The numbers that follow are not calculations or measurements: all are machine-learned estimates of what the specified method would give. Some random noise has been added.

If you need the association energy (neutral pair from neutral constituents, positive if bound) for a substitutional Co atom next to N in an interstitial position in Ge, estimated hybrid DFT (HSE06) gives 1.6 eV.
Based on estimated hybrid DFT (HSE06), the binding energy of the complex for neutral pair from neutral constituents (isolated defects minus complex) for the Nb interstitial next to a vanadium atom occupying a Si lattice site in zincblende SiGe (an ordered alloy) is estimated at 2.19 eV.
For a layer of Ru(0001) on a substrate of B-terminated ScB2(11-21) with manganese at 1/3 monolayer coverage sandwiched between them (remark: not checked against measurements), the relaxed work of separation at the estimated DFT (r2SCAN) level of theory is 4.4 J m-2.
Density functional theory with estimated hybrid DFT (HSE06) puts the pair binding energy (neutral pair from neutral constituents, energy released on pairing) for the complex formed by Pt at the La position and B at an interstitial site in rhombohedral perovskite lanthanum aluminate at 4.7 eV.
For the silver interstitial bound to a vacant site bordered by two Se in substitutional positions in diamond-cubic Ge (Fd-3m) (remark: all defects neutral), we find the estimated hybrid DFT (HSE06) stepwise interstitial binding energy to be about 3.2 eV.
The estimated DFT (r2SCAN) number for the best-site segregation energy (interface minus semiconductor interior) of interstitial tantalum at the interface that Si(001) forms with alpha-FeSi2 (remark: an idealized interface) is -1.58 eV.
The table lists the estimated DFT (r2SCAN) relaxed work of separation for Cu(111) deposited over 14.4 atoms/nm² of oxygen on baddeleyite-type HfO2(111) (remark: not checked against measurements) as 0.12 J m-2.
